Approximate values: calculated results with some random noise added.

The CBM of the film relative to the substrate for the I4̄2d SiO₂(101)/I4/mcm TlInTe₂(100) heterojunction, according to approximate r2SCAN+rVV10 with HSE06 band edges, is about 2.98 eV.
Here the substitutional impurity energy on the germanium site in the second atomic plane of Si₀.₇₅Ge₀.₂₅, referenced to the principal interface site for an interfacial Be_Ge or Be_Si defect in the Si₀.₇₅Ge₀.₂₅/Si(110) heterostructure (1.19×10¹⁴ atoms/cm²) (remark: the alloy is an ordered stand-in) is given by approximate hybrid DFT (HSE06) as about 0.10 eV.
Applied to N substituting for Ge or Si at the Ge/Si(111) heterointerface (1.95×10¹⁴ atoms/cm²) (remark: another sort of site lies lower), approximate DFT (r2SCAN) gives the solute energy difference (germanium interior minus silicon interior) as about 0.6 eV.
For Li on Mg's site next to a vacancy of O in MgO (Fm-3m), we find the approximate hybrid DFT (HSE06) charge-state transition level (0/-) referenced to the VBM to be 4.29 eV.
We consider Si-vacancy-assisted migration of Si-site Al in CSi (P6₃mc, No. 186, 4H, charge state -1, unpaired electrons: 2), for which the approximate hybrid DFT (HSE06) energy barrier for migration within the (0 0 1) plane is 5.1 eV.
Using approximate DFT (r2SCAN), we find that the lowest energy found at a separation of 4.61 Å relative to the nearest-neighbor pair (charge state -2) for Mg on Zn's site next to a vacancy of Zn in InGaZnO4 (P2/m, an ordered alloy) is -0.05 eV.
With approximate hybrid DFT (HSE06), the barrier to migration in the [1 0 0] direction for migration of the Hf interstitial in O₂Zr (P2₁/c, No. 14, monoclinic, charge state +2) is 2.9 eV.
Modelling an interfacial Al_Ge or Al_Si defect in the Si₀.₇₅Ge₀.₂₅/Si(110) heterostructure (1.19×10¹⁴ atoms/cm²) (remark: the alloy is an ordered stand-in) with approximate DFT (r2SCAN), one finds that the solute segregation energy ΔE_seg referenced to a bulk-like site in Si is -0.12 eV.
The approximate PBE0 number for the Eb (C_O⁰ + La_Hf⁻ -> (C_O–La_Hf)⁻, isolated defects minus complex) of C on O's site next to La on Hf's site in HfZrO4 (Pc, an ordered alloy) is about 0.57 eV.
For Ti3AlC2 on 6H-SiC(0001) (remark: this method failed its lab check), approximate r2SCAN with HSE06 band edges gives the p-SBH as 2.00 eV.
Result for the In₀.₅Ga₀.₅As-on-InP(001) heterointerface, approximate hybrid DFT (HSE06) level, VBM of In₀.₅Ga₀.₅As relative to InP: 0.19 eV.
